Zn7Nb6 has an ML-estimated Debye temperature Θ_D of approximately 790 K.
Quick answer: Sc2Te4S11 has a room-temperature ML-estimated formation enthalpy of -0.63 eV/atom.
Example 2.3. P-62m TiPdRe has an ML-estimated mean atomic volume of 15.06 Å³ per atom.
Here we consider OCuS5 (Ibam), which has an ML-estimated highest phonon frequency of 890 cm⁻¹.
Answer: the room-temperature ML-estimated E_g of Bi7O5Cl11 is 2.47 eV.
Fe4IrTmGe2: ML-estimated characteristic Debye temperature = 290 kelvins
The material of interest, NbNO5, has an ML-estimated band gap of 2.64 electronvolts.
ML-estimated bandgap [Cd0.99Ca0.01F2] = 6.78 eV
A: Eu2TiO4 has an ML-estimated refractive index of 2.24.
The reference value for the ML-estimated formation enthalpy of tribarium diarsenide is -1.26 eV/atom.
Typical value at room temperature, ML-estimated unit-cell parameter c of LaKH2S2O9 (P3121): 10.66 Å
Nominal ML-estimated bulk modulus K of selenium(VI) fluoride: 6.0 gigapascals
K2As2WO9 is known to have a room-temperature ML-estimated volume per atom of 15.8 Å³/atom.
The room-temperature ML-estimated band-gap energy for FeRb3O3 is approximately 2.9 eV.
Properties of Nb17Ge31
ML-estimated Young's modulus E: 281 GPa
The room-temperature ML-estimated room-temperature thermal conductivity in SnAuTi is 3.05 W/(m K).